Machine-learning estimates, not calculations

formula, method, remark, result
Fm-3m Rh (111) grown on Pnma CaSc2O4 (001), surrogate r²SCAN+rVV10, this method failed a lab check: work of separation, work per unit area to separate the interface into two free surfaces 1.57 J/m2
I4/m Nb4N5(001) on P42/mnm MoO2(001), surrogate r²SCAN+rVV10, -, work per unit area to separate the interface into two free surfaces 2.66 J/m2
P4/mmm NbRu(101) on Fm-3m YH2(110), surrogate r²SCAN+rVV10, -, work per unit area to separate the interface into two free surfaces 2.32 J/m2
Fd-3m MgCu2 (110) grown on Fm-3m LiF (100), surrogate r²SCAN+rVV10, this method failed a lab check: work of separation, work per unit area to separate the interface into two free surfaces 0.67 J/m2
P2_13 CoSi (110) grown on I-42m Cu2CdGeTe4 (110), surrogate r²SCAN+rVV10, this method failed a lab check: work of separation, work per unit area to separate the interface into two free surfaces 1.39 J/m2
P4/mmm FePd(101) on P63mc BeO(0001)A, surrogate r²SCAN+rVV10, this method failed a lab check: work of separation, work per unit area to separate the interface into two free surfaces 2.59 J/m2
KTaO3 (110) covered by RuAl (110), surrogate r²SCAN+rVV10, this method failed a lab check: a work of adhesion's change between two substrates, reversible work per unit area to separate the interface into two free surfaces 0.98 J/m2
P4/mmm TaRu(101) on I41/amd Mo2N(001), surrogate r²SCAN+rVV10, -, work per unit area to separate the interface into two free surfaces 4.52 J/m2
Fm-3m Pb (111) grown on Fm-3m Ni (100), surrogate r²SCAN+rVV10, -, work per unit area to separate the interface into two free surfaces 2.78 J/m2
Pm-3m ZrRu(100) on Fm-3m PaN(100), surrogate r²SCAN+rVV10, -, work per unit area to separate the interface into two free surfaces 3.91 J/m2
P-6m2 GaSe(0001) on I4/mmm Bi2O2Se(112), surrogate r²SCAN+rVV10, -, work per unit area to separate the interface into two free surfaces 0.32 J/m2
Pm-3m SrZrO3 (110) grown on P-3m1 Ba3MgNb2O9 (11-20), surrogate r²SCAN+rVV10, -, work per unit area to separate the interface into two free surfaces 2.35 J/m2
Fm-3m Al (100) grown on Cmme Pb2OClF (010), surrogate r²SCAN+rVV10, this method failed a lab check: work of separation, work per unit area to separate the interface into two free surfaces 0.44 J/m2
Pnma Ir2Si (001) grown on P6_3mc GaN (10-10), surrogate r²SCAN+rVV10, this method failed a lab check: work of separation, work per unit area to separate the interface into two free surfaces 2.51 J/m2
P6_3/mmc BN (0001) grown on F-43m InAs (110), surrogate r²SCAN+rVV10, -, work per unit area to separate the interface into two free surfaces 0.25 J/m2
P6_3/mcm Zr5Al3C (10-10) grown on Pbcn FeAl3Si2 (001), surrogate r²SCAN+rVV10, -, work per unit area to separate the interface into two free surfaces 2.94 J/m2